Machine-learning estimates for materials that may not exist

We ran ML-HSE06 hybrid DFT on Sr4GaMoO8 (Cmmm, No. 65) and found that its optical dielectric constant is 4.04.